Surrogate-model predictions

Q: What does ML-predicted r2SCAN+rVV10 give for an YN(100) (Fm3̄m)/CdS(101̄0) (P6₃mc) junction?
A: The W_sep is 0.9 J/m^2.

Task: estimate the ML-predicted r2SCAN+rVV10 result for a V₅Si₃(100) (I4/mcm)/BP(110) (F4̄3m) junction (remark: this method failed a lab check: work of separation).
Answer: W_sep 3.2 J/m^2

Task: estimate the ML-predicted r2SCAN+rVV10 result for a TeO₃(011̄2) (R3̄c)/TaON(100) (P2₁/c) junction.
Answer: W_sep 2.5 J/m^2

Task: estimate the ML-predicted r2SCAN+rVV10 result for a Li(110) (Im3̄m)/Zr₃Te(101) (I4̄) junction.
Answer: W_sep 1.5 J/m^2

Task: estimate the ML-predicted r2SCAN+rVV10 result for a film of Be(0001) on Sc-terminated ScB₂(112̄1) (remark: this method has passed no lab check, and failed one on pairs that react).
Answer: W_sep 1.9 J/m^2

Q: What does ML-predicted r2SCAN+rVV10 give for a 4H SiC(112̄0)/MgTiO₃(011̄2) (R3̄) junction?
A: The W_sep is 3 J/m^2.

Task: estimate the ML-predicted r2SCAN+rVV10 result for a Zr₅Te₄(100) (I4/m)/ZrB₁₂(110) (Fm3̄m) junction.
Answer: W_sep 1.8 J/m^2

Task: estimate the ML-predicted r2SCAN+rVV10 result for a Zr₃Te(100) (I4̄)/PtGe(001) (Pnma) junction.
Answer: W_sep 3.1 J/m^2

Q: What does ML-predicted r2SCAN+rVV10 give for an As(0001) (R3̄m)/GaN(110) (F4̄3m) junction (remark: this method failed a lab check: work of separation)?
A: The W_sep is 0.6 J/m^2.

Task: estimate the ML-predicted r2SCAN+rVV10 result for a Mo₅Si₃(101) (I4/mcm)/TeO₃(011̄2) (R3̄c) junction (remark: this method failed a lab check: work of separation).
Answer: W_sep 5.3 J/m^2

Q: What does ML-predicted r2SCAN+rVV10 give for a NiAl(110) (Pm3̄m)/V₅Si₃(110) (I4/mcm) junction?
A: The W_sep is 3.8 J/m^2.

Q: What does ML-predicted r2SCAN+rVV10 give for a TaSb₂(101̄) (C2/m)/Ta₅Si₃(110) (I4/mcm) junction?
A: The W_sep is 2.7 J/m^2.

Task: estimate the ML-predicted r2SCAN+rVV10 result for a C(0001) (P6₃/mmc)/CuSe₂(010) (Pnnm) junction.
Answer: W_sep 0.3 J/m^2

Task: estimate the ML-predicted r2SCAN+rVV10 result for a BaHCl(101) (P4/nmm)/SrMg₂As₂(101̄1) (P3̄m1) junction.
Answer: W_sep 0.7 J/m^2

Q: What does ML-predicted r2SCAN+rVV10 give for a SnSe(010) (Cmcm)/Tl₂PtCl₆(100) (Fm3̄m) junction?
A: The W_sep is 0.3 J/m^2.

Task: estimate the ML-predicted r2SCAN+rVV10 result for a V₃Si(100) (Pm3̄n)/ThTe(110) (Pm3̄m) junction.
Answer: W_sep 2.4 J/m^2

Task: estimate the ML-predicted r2SCAN+rVV10 result for a MgB₂(0001) (P6/mmm)/AcOBr(001) (P4/nmm) junction (remark: this method failed a lab check: work of separation).
Answer: W_sep 0.3 J/m^2

Q: What does ML-predicted r2SCAN+rVV10 give for a PdCoO₂(011̄2) (R3̄m)/GeTe(110) (Fm3̄m) junction (remark: this method failed a lab check: work of separation)?
A: The W_sep is 1.1 J/m^2.

Task: estimate the ML-predicted r2SCAN+rVV10 result for a Ta₂B(211) (I4/mcm)/NiS(112̄0) (R3m) junction.
Answer: W_sep 3.4 J/m^2

Q: What does ML-predicted r2SCAN+rVV10 give for Re(0001) on RuO2(100) (rutile structure) (remark: this method has passed no lab check, and failed one on pairs that react)?
A: The W_sep is 3.7 J/m^2.

Task: estimate the ML-predicted r2SCAN+rVV10 result for a ZrB₁₂(111) (Fm3̄m)/Ta₄AlC₃(0001) (P6₃/mmc) junction.
Answer: W_sep 7.3 J/m^2

Task: estimate the ML-predicted r2SCAN+rVV10 result for a Ca₃SnO(110) (Pm3̄m)/LaCuOSe(102) (P4/nmm) junction.
Answer: W_sep 1.1 J/m^2

Q: What does ML-predicted r2SCAN+rVV10 give for a WTe₂(001) (Pmn2₁)/HfO₂(100) (P4₂/nmc) junction (remark: this method failed a lab check: work of separation)?
A: The W_sep is 0.4 J/m^2.

Q: What does ML-predicted r2SCAN+rVV10 give for a ThIr₅(0001) (P6/mmm)/RbCaF₃(100) (Pm3̄m) junction (remark: this method failed a lab check: work of separation)?
A: The W_sep is 0.9 J/m^2.